Surrogate-model predictions for real and hypothetical materials.

We ran ML-r2SCAN on orthorhombic Sc$_2$GaTe (011) [Cmcm] and found that its surface energy is 0.8 J/m². We ran ML-PBEsol on tetragonal Tb$_6$Ga$_3$Ge$_6$Ru$_3$Pt$_5$ [P$\bar{4}$] and found that its shear modulus is 56 GPa. We ran ML-HSE06 on a P dopant on a S site in monoclinic Bi$_2$AsS$_2$ [C2/m] (remark: further charges may be stable) and found that its transition level above valence band (0/-1) is 0.0 eV. We ran ML-HSE06 on monoclinic NaMg$_3$(HAsO$_4$)$_2$(AsO$_4$) [C2/c] and found that its predicted band gap is 5.7 eV.